Estimates for ideal, clean interfaces

When a cubic PrB₆(111)/cubic BaZrO₃(100) junction is calculated with estimated r2SCAN+rVV10 (remark: this method failed a lab check: work of separation), the ideal work of separation is 1.1 J/m².

We ran estimated r2SCAN+rVV10 on a fcc Rh(100)/orthorhombic Sr₃As₄(110) junction (remark: this method failed a lab check: work of separation) and found that its ideal work of separation is 2.66 J/m².